Estimates from a network trained on simulations for known or invented materials (not first-principles results).

ML-hybrid DFT (HSE06) predicts that Ca3MoO6 [R-3] has a predicted bandgap of 4.03 eV.

ML-DFT (r2SCAN) predicts that neutral V_In in Mg3Ti3In2 [Amm2, orthorhombic] (In-rich) has an E_f of 2.14 eV.

ML-DFT (r2SCAN) gives Tl and Sr on each other's sites in Sr3Tl5 [Cmcm] (charge: 0) a defect formation energy E_form of a closely spaced antisite pair of 1.57 eV.

ML-DFT (r2SCAN) gives Ca2HgZnS4 [I-42m, tetragonal] a lattice contribution to the thermal conductivity at 300 K (directional average, single isotope per element, r2SCAN + BTE) of 1.55 W/(m·K).

ML-r²SCAN+rVV10 predicts that amorphous Ga50Nb36Mo14 oxide (remark: a learned potential made the glass) has a modulus of elasticity in tension of 70 GPa.

ML-DFT (r2SCAN) gives the (10-14) surface of LiIn3 [R-3m] an E_vac − EF of 3.87 eV.

ML-DFT (r2SCAN) predicts that neutral Vac_Be in MnBe4V [P1, triclinic] (Be-rich) has an E_f of 1.77 eV.

ML-DFT (r2SCAN) gives a Pa3Co(111) slab [Pm-3m, cubic] an E_vac − EF of 3.53 eV.

ML-r²SCAN+rVV10 gives Ag3NSeS3 [P2/c] a ΔEf of 0.13 eV/atom.

ML-DFT (r2SCAN) gives AlGa3Ge3 [Immm] a plasma frequency of 4.66 eV.

ML-r²SCAN with HSE06's shift gives a-(SiO2)0.864(P2O5)0.074(Ta2O5)0.062 (remark: a learned potential made the glass; this method failed a lab check) a predicted Eg (Tauc) of 5.69 eV.

ML-hybrid DFT (HSE06) gives CaPb(CS3)2 [R-3] a predicted bandgap of 3.09 eV.

ML-DFT (r2SCAN) predicts that RbTlSO4 [Cmcm, orthorhombic] has a predicted bandgap of 4.26 eV.

ML-DFT (r2SCAN) predicts that Y3Sc7Pt4 [C2/m, monoclinic] has a plasma frequency of 1.81 eV.

ML-r²SCAN+rVV10 predicts that a-(Ta2O5)0.266(SnO2)0.443(TiO2)0.291 (remark: a learned potential made the glass) has a gravimetric density of 6.61 g/cm^3.

ML-DFT (r2SCAN) gives a crystalline V3NbC4 electrode on Al2O3, with 2 O/nm² at the interface (remark: a learned potential made the glass) a work per unit area to separate the interface without relaxation of 1.92 J/m2.

ML-DFT (r2SCAN) gives Hf3Mn3Al2W [Pn-3m, cubic] a G of 78 GPa.

ML-hybrid DFT (HSE06) gives La9InGe3S21 [R3, rhombohedral] a predicted bandgap of 2.86 eV.

ML-DFT (r2SCAN) predicts that PbMgCdO4 [P4122, tetragonal] has a hole effective mass of 2.97 m_e.

ML-DFT (r2SCAN) predicts that Na3Ca2Cl7 [Cmc21, orthorhombic] has a clamped-ion permittivity ε∞ computed with the r2SCAN functional of 2.55.

ML-DD-RSH-CAM gives La_Ba in BaHSi2B2O8F [Cm, monoclinic] (remark: further charges may be stable) a charge-state transition level (0/+1) referenced to the VBM of 8.03 eV.

ML-DFT (r2SCAN) gives Sr4Al8ZnCuPd2 [Amm2, orthorhombic] a plasma frequency of 3.77 eV.

ML-DFT (r2SCAN) predicts that Al4WC2SN4 [R3m, rhombohedral] has a ΔEf of -0.89 eV/atom.

ML-r²SCAN+rVV10 predicts that the Zr(0001)/single-layer WSSe (S side down) contact has an energy per unit area to separate the interface into unrelaxed slabs of 2.68 J/m2.